Estimates for ideal, clean interfaces

According to estimated r²SCAN+rVV10, the F-43m BeTe(111)B/Fm-3m SrF$_2$(111) interface has a work of separation of 0.7 J/m².
At the estimated r²SCAN+rVV10 level, the Pmc2$_1$ AlInN$_2$(010) [wurtzite (10-10)]/P-3m1 SnS$_2$(0001) interface shows a work of separation of 0.5 J/m².
According to estimated r²SCAN+rVV10, P63/m Nb3Se4(11-20) on P42/mnm IrO2(101) has a work of separation of 1.7 J/m².
According to estimated r²SCAN+rVV10, the R-3m Sb(0001)/Cmcm ZrSi$_2$(021) interface has a work of separation of 0.8 J/m².